Surrogate-model predictions for possibly hypothetical materials (not calculations).

compound, symmetry, system, functional, remark, result
orthorhombic GaTiF7, "Imma, no. 74", -, ML-r2SCAN meta-GGA, -, ε∞ (r2SCAN) 2.3
rhombohedral Zn3NiMo6N2, "R32, no. 155", -, ML-r2SCAN meta-GGA, -, predicted E_gap 0.0 eV
orthorhombic CrSrF5, "P2_12_12_1, no. 19", -, "ML-HSE06, on the structure from r2SCAN", -, optical dielectric constant 2.3
orthorhombic Al2GaBO6, "Pna2_1, no. 33", "neutral missing Ga atom, Ga-rich", ML-r2SCAN meta-GGA, -, formation enthalpy 9.5 eV
orthorhombic MnHf3C3(010) slab, "Cmcm, no. 63", -, ML-r2SCAN meta-GGA, -, E_vac − EF 3.8 eV
orthorhombic AgGePS(100) slab, "Pca2_1, no. 29", -, ML-RPBE, -, DFT (RPBE) adsorption energy for H* 0.5 eV
BaGe3, P63/mmc, "Ge and Ba on each other's sites, charge: 0", ML-r2SCAN meta-GGA, -, total energy change on exchanging the positions of two nearby atoms 3.3 eV
a-La15.2Y12.1Sc6.2Si5.4O61.1, -, -, ML-r2SCAN meta-GGA, a learned potential made the glass, formation energy E_f -3.5 eV atom⁻¹
InxAl1−xP (x = 0.75)/InxAl1−xAs (x = 0.1875) heterostructure grown on GaAs(001), -, -, ML-HSE06+SOC, this method failed a lab check, band offset CBM(In0.1875Al0.8125As) − CBM(In0.75Al0.25P) 0.0 eV
largely disordered Zr3Cu on amorphous ZrO2 with 4.5 O/nm² between them, -, -, ML-r2SCAN meta-GGA, a learned potential made the glass, unrelaxed interfacial separation energy per unit area 3.9 J/m²
LaTa3O6, P63/mcm, -, ML-r2SCAN meta-GGA, -, elastic shear modulus 97 GPa
"SiO2/HfO2 (amorphous, oxide dipole layer with Pm/Pb = 75/25)", -, -, ML-r2SCAN meta-GGA, a learned potential made the glass; this method failed a lab check; the HfO2 is largely crystalline, ΔVth -0.67 V